Surrogate-model predictions

Formula, Theory, Remark, Result
Ce(001) on a PtSi(111) (MnP structure) substrate, ML-r2SCAN+rVV10, "this method has passed no lab check, and failed one on pairs that react", work of interfacial separation per unit area 3.36 J/m2
cubic TlBr(110)/chalcopyrite CaGeN2(001) junction, ML-r2SCAN+rVV10, -, interface separation energy 0.93 J/m2
sulvanite-type Cu3VSe4(100)/orthorhombic antiperovskite Ba3GeO(010) junction, ML-r2SCAN+rVV10, -, interface separation energy 1.38 J/m2
P63/mmc La(0001) on R-3m RbHoO2(10-11), ML-r2SCAN+rVV10, this method failed a lab check: work of separation, interface separation energy 1.06 J/m2
hexagonal Mg(0001)/SnSe(100) (Pnma) junction, ML-r2SCAN+rVV10, this method failed a lab check: work of separation, interface separation energy 0.52 J/m2
cubic Xe(111)/half-Heusler TmNiSb(110) junction, ML-r2SCAN+rVV10, -, interface separation energy 0.3 J/m2
AlB2-type YbSi2(10-11)/face-centered cubic Al(100) junction, ML-r2SCAN+rVV10, -, interface separation energy 1.5 J/m2
tetragonal Pt3Ge(101)/cubic AlP(110) junction, ML-r2SCAN+rVV10, this method failed a lab check: work of separation, interface separation energy 2.03 J/m2
tetragonal LaOCl(001)/tetragonal Cs2HgO2(110) junction, ML-r2SCAN+rVV10, -, interface separation energy 0.21 J/m2
tetragonal TiAl(101)/orthorhombic LiC(101) junction, ML-r2SCAN+rVV10, this method failed a lab check: work of separation, interface separation energy 1.67 J/m2
Co(0001) on a NiSi(210) (MnP structure) substrate, ML-r2SCAN+rVV10, "this method has passed no lab check, and failed one on pairs that react", work of interfacial separation per unit area 3.54 J/m2
Pd(111) on a Li2CO3(001) (zabuyelite structure) substrate, ML-r2SCAN+rVV10, this method failed a lab check: a work of adhesion's change between two substrates, work of interfacial separation per unit area 0.56 J/m2
orthorhombic K2PtS2(001)/InSe(0001) (P-6m2) junction, ML-r2SCAN+rVV10, -, interface separation energy 0.31 J/m2
body-centered cubic V(100)/rhombohedral LaAlO3(01-12) junction, ML-r2SCAN+rVV10, this method failed a lab check: work of separation, interface separation energy 1.7 J/m2
Fm-3m Co2FeAl(111) on P6/mmm NbB2(11-20), ML-r2SCAN+rVV10, -, interface separation energy 4.2 J/m2
cubic perovskite KTaO3(100)/trigonal MgI2(01-11) junction, ML-r2SCAN+rVV10, -, interface separation energy 0.23 J/m2